Surrogate-model predictions

1. Co2MnGa(110) with an YSi(010) overlayer: ML-predicted r2SCAN+rVV10 work of separation 2.71 J/m²
2. Pm-3m PaIr3(100) on Pnnm CrB4(101): ML-predicted r2SCAN+rVV10 work of separation 4.23 J/m²
3. Cu2HgGeS4(110) with a tetragonal YSi2(001) overlayer: ML-predicted r2SCAN+rVV10 (remark: this method failed a lab check: work of separation) work of separation 1.25 J/m²
4. Rb2SnCl6(110) with a V2C(110) overlayer: ML-predicted r2SCAN+rVV10 (remark: this method failed a lab check: work of separation) work of separation 1.84 J/m²